Estimates from a network trained on simulations for real and hypothetical materials (not first-principles results).

At the ML-r²SCAN with HSE06 band edges level, a Fe_i center in Fe2O3 (I41/amd) (remark: further charges may be stable) shows a (0/+1) donor level above the valence band of 2.88 eV.
According to ML-r²SCAN+rVV10, P-31m BaSb2O6(10-11) on P42/nmc ZrO2(101) (remark: this method failed a lab check) has an ideal work of separation (W_sep) of 1.43 J/m^2.
According to ML-DFT (r2SCAN), the (210) facet of Ta3NbCu4Te16Au8 (P42/n) (from the bulk band edges) has an ionization potential of 4.97 eV.
According to ML-DFT (r2SCAN), F-terminated diamond(110) covered by PdSn has an interfacial energy of -3.80 J/m^2.
According to ML-r²SCAN+rVV10, KLuGeSe3 (P21/m) has a B_0 of 32.4 GPa.
According to ML-r²SCAN+rVV10, ordered Mg0.5Zn0.5Se (P3221) has a mean κ_lat at 300 K with no phonon–isotope scattering (r2SCAN phonon BTE) of 3.6 W/mK.
At the ML-DFT (r2SCAN) level, Sr2MgN2 (I4/mmm) shows an estimated bandgap energy of 0.52 eV.
At the ML-r²SCAN+rVV10 with HSE06 band edges level, Fm-3m Ag(100) on P42/mnm RuIn3(100) (remark: this method failed a lab check) shows a Schottky barrier height for electrons of 0.27 eV.
According to an ML model of a dielectric-dependent hybrid + SOC, the KxNa1−xSbO3 (x = 0.5)/BaxPb1−xTiO3 (x = 0.5) interface on Sr0.5Pb0.5Hf0.5Ti0.5O3(001) (remark: this method failed a lab check) has a VBO (K0.5Na0.5SbO3 relative to Ba0.5Pb0.5TiO3) of -1.30 eV.
At the ML-DFT (r2SCAN) level, TiGaIr9W (Cm) shows a B_0 of 330 GPa.
According to ML-DFT (r2SCAN), In4MgPd5 (P4/mmm) has a B_0 of 125 GPa.
According to ML-DFT (r2SCAN), Sc2(SO4)3 (R-3) has a CBM effective mass of 11.7 m_0.
According to ML-DFT (r2SCAN), NbC on β-Ga2O3(100) has an interfacial energy of 0.56 J/m^2.
At the ML-DFT (r2SCAN) level, the (100) facet of TaCuBa (Pnma) shows a surface energy σ of 0.43 J/m^2.
At the ML-hybrid DFT (HSE06) level, FeC2O5 (Pbcn) shows an estimated bandgap energy of 3.80 eV.
According to ML-DFT (r2SCAN), a V_Pd× center in Pd5Si3 (I4/mcm) (Pd-rich) has a ΔE_f of 1.21 eV.
At the ML-r²SCAN+rVV10 level, the (001) facet of SnBrF (Pnma) shows an ionization potential of 6.55 eV.
At the ML-r²SCAN+rVV10 level, LiTlGePbS4 (C2/c) shows an E_f of -0.72 eV/atom.
According to ML-hybrid DFT (HSE06), Zn3Al4N6 (P63/mmc) has an E_f of -0.81 eV/atom.
At the ML-DFT (r2SCAN) level, the (510) facet of ordered In0.2Ga0.8P (Cmc21) shows a surface energy σ of 0.78 J/m^2.
According to ML-DFT (r2SCAN), the (01-12) surface of TiSi3C4 (R3m) has an ionization potential of 5.19 eV.
According to ML-r²SCAN+rVV10, the gallium–antimony anti-site defect pair in Rb5Sb5Ga2 (Immm) (charge: 0) has a ΔE for site exchange of a nearby atom pair of 1.13 eV.
At the ML-hybrid DFT (HSE06) level, the (10-1) facet of LaSc5N6 (C2/m) (from the bulk band edges) shows an ionization potential of 3.60 eV.
At the ML-HSE06, on the structure from r²SCAN level, Na3MoN3 (Cc) shows an optical dielectric constant ε_∞ calculated with HSE06 of 4.30.